Values estimated by a neural network for known or invented materials:

Co$_3$IrS (space group Cmcm) | ML-DFT-r2SCAN | elastic modulus c$_{13}$ 114 GPa
CaPbSe$_2$ (space group P4/nmm) | ML-r2SCAN+rVV10 | elastic modulus c$_{13}$ 22 GPa
Al$_5$SnFe$_4$ (space group P4/mmm) | ML-DFT-r2SCAN | elastic modulus c$_{13}$ 60 GPa
Sr$_2$PtSn$_6$ (space group C222$_1$) | ML-DFT-r2SCAN | elastic modulus c$_{13}$ 35 GPa